{"formula": "Ti₃PdS₆", "sg": "R3̄", "xc": "ML-DFT-r2SCAN", "interband imaginary permittivity ε″ at 0.5 eV": 34.8}
{"formula": "Cd(0001) on NaTaO₃(010)", "xc": "ML-r2SCAN+rVV10", "vertical distance across the interface [Å]": 2.58}
{"formula": "ordered NiSn₀.₅Ge₀.₅TeO₆", "sg": "P3̄1c", "xc": "ML-r2SCAN+U", "vibrational contribution to the free energy at 50 K [meV per atom]": 75.5}
{"formula": "Al₃Pt₄Mn", "sg": "C2/m", "xc": "ML-DFT-r2SCAN", "total DOS at the Fermi energy [per eV per atom]": 0.281}